# Learned estimates of DFT results for known or invented materials (not first-principles results)

Q: What does ML-r2SCAN give for YSi₄AgPb₁₂S₁₉ (space group #11)?
A: The hole mass is 1.19 m_e.

Task: estimate the ML-r2SCAN result for Cu₂ZnF₆ (space group #115).
Answer: hole mass 10.7 m_e

Q: What does ML-r2SCAN give for Cs2AlZnOF5 (space group P-1)?
A: The hole mass is 7.8 m_e.

Q: What does ML-r2SCAN+rVV10 give for TeH₈C₈Se₂S (space group #2)?
A: The hole mass is 2.58 m_e.

Task: estimate the ML-r2SCAN+rVV10 result for In2SnSe (space group I-42d).
Answer: hole mass 0.59 m_e

Q: What does ML-r2SCAN+rVV10 give for Li2Sc3Ge2Sb3Te13 (space group P21/c)?
A: The hole mass is 0.59 m_e.

Q: What does ML-r2SCAN+U give for ErAsO3 (space group Pnma)?
A: The hole mass is 1.55 m_e.

Q: What does ML-r2SCAN give for Cs6Tl3Cu7Ag6F29 (space group I4/mmm)?
A: The hole mass is 1.73 m_e.

Task: estimate the ML-r2SCAN+rVV10 result for Cs₂KSbCl₆ (space group #225).
Answer: hole mass 2.50 m_e

Task: estimate the ML-r2SCAN+rVV10 result for KAgThCl₆ (space group #163).
Answer: hole mass 24.5 m_e

Q: What does ML-r2SCAN+rVV10 give for ordered Sn₀.₅Ge₀.₅Cl₂ (space group #12)?
A: The hole mass is 1.40 m_e.

Q: What does ML-r2SCAN give for K₂NaSrP₂O₉ (space group #14)?
A: The hole mass is 16.2 m_e.

Q: What does ML-r2SCAN+rVV10 give for Rb₄CsCl₆ (space group #128)?
A: The hole mass is 7.9 m_e.

Task: estimate the ML-r2SCAN, without spin-orbit coupling, averaged at 300 K, over all directions result for Mg₄Ga₂Fe₆O₁₅ (space group #8).
Answer: mean hole mass 11.5 mₑ

Task: estimate the ML-r2SCAN+U result for Si₂VO₅ (space group #33).
Answer: hole mass 24.5 m_e

Task: estimate the ML-r2SCAN result for K₂MgCl₂F₂ (space group #139).
Answer: hole mass 3.6 m_e

Task: estimate the ML-r2SCAN result for BiCoTeO₆ (space group #163).
Answer: hole mass 1.53 m_e

Q: What does ML-r2SCAN+U give for Ba₂Fe₂AgAuF₁₄ (space group #1)?
A: The hole mass is 17.9 m_e.

Q: What does ML-r2SCAN give for MgZrMoO₆ (space group #102)?
A: The hole mass is 2.12 m_e.

Q: What does ML-r2SCAN+rVV10 give for ordered Y₂AlPSe₁.₅S₂.₅ (space group #43)?
A: The hole mass is 2.19 m_e.

Q: What does ML-r2SCAN+U give for CaMnMo2O8 (space group I-4m2)?
A: The hole mass is 8.2 m_e.

Task: estimate the ML-r2SCAN result for KCaBiF₆ (space group #174).
Answer: hole mass 5.4 m_e

Q: What does ML-r2SCAN give for Na₂N₂O₃·H₂O (space group #57)?
A: The hole mass is 5.8 m_e.

Q: What does ML-r2SCAN+U give for Al₂FeSbO₇ (space group #74)?
A: The hole mass is 2.88 m_e.

Q: What does ML-r2SCAN+rVV10 give for BaMgSnAs₂ (space group #36)?
A: The hole mass is 0.66 m_e.

Task: estimate the ML-r2SCAN+rVV10 result for C14H13N3O3 (space group Cc).
Answer: hole mass 10.3 m_e

Task: estimate the ML-r2SCAN result for ordered Ga₀.₇₅Al₀.₂₅N (space group #8).
Answer: hole mass 1.35 m_e

Q: What does ML-r2SCAN give for Cs2CuCdInS4 (space group Cc)?
A: The hole mass is 3.3 m_e.

Q: What does ML-r2SCAN+rVV10, without spin-orbit coupling, averaged at 300 K, over all directions give for Rb₂AgCl₃ (space group #5)?
A: The mean hole mass is 5.0 mₑ.

Q: What does ML-r2SCAN give for Cs₂Sc₃(P₃O₁₀)(PO₄)₂ (space group #15)?
A: The hole mass is 12.7 m_e.

Q: What does ML-r2SCAN+rVV10 give for In₃AsS₃ (space group #160)?
A: The hole mass is 0.92 m_e.

Task: estimate the ML-r2SCAN+rVV10 result for C₁₇H₁₃ClN₄O (space group #2).
Answer: hole mass 8.7 m_e